Predictions of a model fitted to DFT for materials that may not exist:

Q: What does ML-r2SCAN+rVV10 give for bilayer Cd(SH)₂ (remark: this method failed a lab check)?
A: The reversible work of separation per unit interface area is 0.301 J m⁻².

Q: What does ML-r2SCAN+rVV10 give for bilayer WZrSi₆ (remark: this method failed a lab check)?
A: The reversible work of separation per unit interface area is 0.430 J m⁻².

Task: estimate the ML-r2SCAN+rVV10 result for bilayer Sb₂Te₂S (remark: this method failed a lab check).
Answer: reversible work of separation per unit interface area 0.308 J m⁻²

Q: What does ML-r2SCAN+rVV10 give for bilayer Pt₂TlSe₃ (remark: this method failed a lab check)?
A: The reversible work of separation per unit interface area is 0.478 J m⁻².

Q: What does ML-r2SCAN+rVV10 give for bilayer TiGeSe (remark: this method failed a lab check)?
A: The reversible work of separation per unit interface area is 0.465 J m⁻².

Q: What does ML-r2SCAN+rVV10 give for bilayer HfTe₃ (remark: this method failed a lab check)?
A: The reversible work of separation per unit interface area is 0.381 J m⁻².

Task: estimate the ML-r2SCAN+rVV10 result for bilayer NbGe₂Cl₂ (remark: this method failed a lab check).
Answer: reversible work of separation per unit interface area 0.263 J m⁻²

Q: What does ML-r2SCAN+rVV10 give for bilayer Nb₂NiSe₆ (remark: this method failed a lab check)?
A: The reversible work of separation per unit interface area is 0.347 J m⁻².

Q: What does ML-r2SCAN+rVV10 give for bilayer RhBr3 (remark: this method failed a lab check)?
A: The reversible work of separation per unit interface area is 0.227 J m⁻².

Task: estimate the ML-r2SCAN+rVV10 result for BL HfNI (SG #59) (remark: this method failed a lab check).
Answer: reversible work of separation per unit interface area 0.277 J m⁻²

Q: What does ML-r2SCAN+rVV10 give for bilayer Ti₂SiAsTe₂ (remark: this method failed a lab check)?
A: The reversible work of separation per unit interface area is 0.403 J m⁻².

Q: What does ML-r2SCAN+rVV10 give for bilayer Mn₂NiSe₄ (remark: this method failed a lab check)?
A: The reversible work of separation per unit interface area is 0.471 J m⁻².

Q: What does ML-r2SCAN+rVV10 give for bilayer Sb₂SeS₂ (remark: this method failed a lab check)?
A: The reversible work of separation per unit interface area is 0.287 J m⁻².

Task: estimate the ML-r2SCAN+rVV10 result for bilayer Mg₂Al₂S₅ (remark: this method failed a lab check).
Answer: reversible work of separation per unit interface area 0.246 J m⁻²

Q: What does ML-r2SCAN+rVV10 give for bilayer CaSiSe₃ (remark: this method failed a lab check)?
A: The reversible work of separation per unit interface area is 0.240 J m⁻².

Task: estimate the ML-r2SCAN+rVV10 result for bilayer Pb₂As₂Se₅ (remark: this method failed a lab check).
Answer: reversible work of separation per unit interface area 0.324 J m⁻²

Task: estimate the ML-r2SCAN+rVV10 result for bilayer PIrTe4 (remark: this method failed a lab check).
Answer: reversible work of separation per unit interface area 0.405 J m⁻²

Q: What does ML-r2SCAN+rVV10 give for bilayer BiSeO₄(OH) (remark: this method failed a lab check)?
A: The reversible work of separation per unit interface area is 0.369 J m⁻².

Task: estimate the ML-r2SCAN+rVV10 result for bilayer LuSCl (remark: this method failed a lab check).
Answer: reversible work of separation per unit interface area 0.221 J m⁻²

Q: What does ML-r2SCAN+rVV10 give for bilayer VNi₂Te₃ (remark: this method failed a lab check)?
A: The reversible work of separation per unit interface area is 0.357 J m⁻².

Q: What does ML-r2SCAN+rVV10 give for bilayer AcTe₂Se (remark: this method failed a lab check)?
A: The reversible work of separation per unit interface area is 0.361 J m⁻².

Task: estimate the ML-r2SCAN+rVV10 result for bilayer La₂I₅ (remark: this method failed a lab check).
Answer: reversible work of separation per unit interface area 0.222 J m⁻²

Task: estimate the ML-r2SCAN+rVV10 result for bilayer CoTe2 (remark: this method failed a lab check).
Answer: reversible work of separation per unit interface area 0.786 J m⁻²

Q: What does ML-r2SCAN+rVV10 give for bilayer NbTiTe₄ (remark: this method failed a lab check)?
A: The reversible work of separation per unit interface area is 0.372 J m⁻².